ML estimates.

Ti(0001) on ZrSiO4(100) (zircon structure) was studied in ML-r2SCAN+rVV10 with HSE06 band edges, where its n-type Schottky barrier equals 1.63 eV.